Rough figures, taken from calculations and perturbed at random.

In approximate HSE06, the metastable (6+/5+) charge transition level below the CBM associated with a carbon–carbon defect pair (C_O–C_O) in baddeleyite (zirconia) (remark: C_O–C_O(+6) may not be converged; a level of C_O–C_O may be missing) is 2.96 eV.
For a system consisting of diffusion of the Ag_W-V_W complex in tungsten (Im-3m, bcc), the approximate r²SCAN diffusional activation energy is 4.68 eV.
For cubic BAs(110)/cubic OsSi(110), we find the approximate r2SCAN+rVV10 with HSE06 band edges conduction band offset (BAs relative to OsSi) to be 0.64 eV.
The approximate r²SCAN prediction for the upper limit on E_mig for (0 0 1) in-plane diffusion of argon interstitial migration in IGZO (P2/m, ordered crystalline, q = 0) is 1.11 eV.
As for monolayer MoS2 on Re(10-10) (remark: this method failed a lab check: a barrier's change between two contacts, against spectra), the Ec − EF at the interface with approximate r2SCAN+rVV10 with HSE06 band edges comes out at 1.00 eV.
